Machine-learning estimates, not calculations

We ran surrogate r2SCAN+rVV10 on Zr₅Te₄(100) (I4/m) deposited on Zn(0001) (P6₃/mmc) and found that its work per unit area to separate the interface into two free surfaces is 0.5 J/m².
When P21/m Ir4Si5(001) on I4/mmm ZrH2(101) is calculated with surrogate r2SCAN+rVV10, the work per unit area to separate the interface into two free surfaces is 3.3 J/m².
When Sc₃InN(110) (Pm3̄m) deposited on ScCl₃(0001) (R3̄) is calculated with surrogate r2SCAN+rVV10 (remark: this method failed a lab check: work of separation), the work per unit area to separate the interface into two free surfaces is 0.8 J/m².
We ran surrogate r2SCAN+rVV10 on I4/mmm WSi2(110) on I4/mmm Gd2BiO2(103) and found that its work per unit area to separate the interface into two free surfaces is 1.8 J/m².
When I4/mmm NbPd3(001) on Pnma PbCl2(100) is calculated with surrogate r2SCAN+rVV10 (remark: this method failed a lab check: work of separation), the work per unit area to separate the interface into two free surfaces is 1.5 J/m².
We ran surrogate r2SCAN+rVV10 on ZnSnP₂(100) (I4̄2d) deposited on Pr₂O₃(100) (Ia3̄) and found that its work per unit area to separate the interface into two free surfaces is 1.2 J/m².
We ran surrogate r2SCAN+rVV10 on IrO₂(100) (P4₂/mnm) deposited on As(0001) (R3̄m) and found that its work per unit area to separate the interface into two free surfaces is 1.8 J/m².
We ran surrogate r2SCAN+rVV10 on Cr₃C₂(001) (Pnma) deposited on Cs(100) (Im3̄m) and found that its work per unit area to separate the interface into two free surfaces is 0.8 J/m².
When RbYS₂(112̄0) (R3̄m) deposited on TiO₂(100) (P4₂/mnm) is calculated with surrogate r2SCAN+rVV10, the work per unit area to separate the interface into two free surfaces is 0.5 J/m².
We ran surrogate r2SCAN+rVV10 on Im-3m Na(110) on P4/mbm V3B2(201) and found that its work per unit area to separate the interface into two free surfaces is 1.4 J/m².
When Ni₂Si(100) (Pnma) deposited on SiO₂(110) (I4̄2d) is calculated with surrogate r2SCAN+rVV10 (remark: this method failed a lab check: work of separation), the work per unit area to separate the interface into two free surfaces is 1.7 J/m².
When P63/mmc V2AlC(0001) on R-3m Ca2AsI(0001) is calculated with surrogate r2SCAN+rVV10 (remark: this method failed a lab check: work of separation), the work per unit area to separate the interface into two free surfaces is 0.9 J/m².
When In(101) on a wurtzite-structured GaN(112̄0) substrate is calculated with surrogate r2SCAN+rVV10 (remark: this method failed its lab check), the reversible work per unit area to separate the interface into two free surfaces is 1.2 J/m².
We ran surrogate r2SCAN+rVV10 on Pt(111) on a TiSi₂(010) (C54 type) substrate (remark: this method has passed no lab check, and failed one on pairs that react) and found that its reversible work per unit area to separate the interface into two free surfaces is 4.2 J/m².
We ran surrogate r2SCAN+rVV10 on BaAg₂(112) (Imma) deposited on Tm(0001) (P6₃/mmc) and found that its work per unit area to separate the interface into two free surfaces is 2 J/m².
We ran surrogate r2SCAN+rVV10 on Fm-3m ScSb(100) on Cmcm YGe3(001) and found that its work per unit area to separate the interface into two free surfaces is 1.1 J/m².
We ran surrogate r2SCAN+rVV10 on NiSi₂(111) (Fm3̄m) deposited on Cu₃Al(001) (Pmmn) and found that its work per unit area to separate the interface into two free surfaces is 2.5 J/m².
We ran surrogate r2SCAN+rVV10 on Mo₂B(211) (I4/mcm) deposited on Ba₂Nb₅O₉(001) (P4/mmm) and found that its work per unit area to separate the interface into two free surfaces is 2 J/m².
When CrO₂(100) (P4₂/mnm) deposited on Nb₃Sn(110) (Pm3̄n) is calculated with surrogate r2SCAN+rVV10, the work per unit area to separate the interface into two free surfaces is 4.5 J/m².
We ran surrogate r2SCAN+rVV10 on Pt₅Se₄(001) (P2₁/c) deposited on PdS(101) (P4₂/m) (remark: this method failed a lab check: work of separation) and found that its work per unit area to separate the interface into two free surfaces is 1.1 J/m².
We ran surrogate r2SCAN+rVV10 on TaS₂(0001) (P6₃/mmc) deposited on NiSi(001) (Pnma) and found that its work per unit area to separate the interface into two free surfaces is 1.3 J/m².
When Ti₃InN(110) (Pm3̄m) deposited on Co₂FeAl(110) (Fm3̄m) is calculated with surrogate r2SCAN+rVV10, the work per unit area to separate the interface into two free surfaces is 4.6 J/m².
We ran surrogate r2SCAN+rVV10 on HoAs(100) (Fm3̄m) deposited on SnF₃(100) (Fm3̄m) (remark: this method failed a lab check: work of separation) and found that its work per unit area to separate the interface into two free surfaces is 0.9 J/m².
When VN(100) (Fm3̄m) deposited on TlBr(110) (Pm3̄m) is calculated with surrogate r2SCAN+rVV10 (remark: this method failed a lab check: work of separation), the work per unit area to separate the interface into two free surfaces is 0.6 J/m².